ML-r2SCAN+U gives NaLaFeTcO6 (space group P2_1/m, no. 11) a plasma frequency of 1.03 eV.
ML-r2SCAN gives amorphous Fe22Ge25Co33B20 (remark: a learned potential made the glass) a density of 7.69 g/cm³.
an ML model of a learned potential gives amorphous germanium tantalum oxynitride (Ta/(Ge+Ta) = 0.07, N/(N+O) = 0.23) a density of 4.00 g/cm³.
ML-r2SCAN+rVV10 predicts that a SiS2(100)/rhombohedral Al2O3(01-12) junction (remark: this method failed a lab check) has a work of separation of 0.30 J/m².
ML-r2SCAN+rVV10 gives CsRbMgPo2 (space group P1, no. 1) an electron effective mass of 0.218 m_e.
ML-r2SCAN gives LiNdSe2 (space group I4_1/amd, no. 141) an electronic permittivity by r2SCAN of 6.49.
ML-r2SCAN predicts that the crystalline RuW/a-Al2O3 interface (remark: a learned potential made the glass) has a unrelaxed work of separation of 2.39 J/m².
ML-r2SCAN predicts that Sc5AuGa4 (space group P4/mmm, no. 123) has a plasma frequency of 3.28 eV.
ML-r2SCAN+rVV10 predicts that RbNa2CeBr6 (space group P-1, no. 2) has a hole mass of 47 m_e.
ML-r2SCAN predicts that a (101)-oriented surface of Ra2GaO4 (space group P2_1, no. 4) has a surface energy of 0.58 J/m2.
ML-r2SCAN+rVV10 gives Be21Zn7Si2Po28Mo (space group P21) a hole mass of 0.82 m_e.
ML-HSE06 gives Ba3In2(AsO4)4 (space group P2_1/c, no. 14) a predicted band gap of 4.90 eV.
ML-r2SCAN gives MoP on 4H-SiC(000-1) an interface energy of 1.61 J/m².
ML-HSE06 with spin–orbit coupling predicts that a Ge/Si1−xGex (x = 0.625) heterostructure on a (001) Si0.5Ge0.5 substrate (remark: this method failed a lab check) has an electron barrier from the first layer into the second of -0.14 eV.
ML-r2SCAN+rVV10 predicts that Os4Ru2Pt3O24 (space group P-3, no. 147) has a predicted band gap of 0.00 eV.
ML-PBEsol with spin–orbit coupling predicts that ordered Zr1.5Ti2.5Ag (space group Amm2, no. 38) has a resistivity at 300 K of 141 μΩ cm.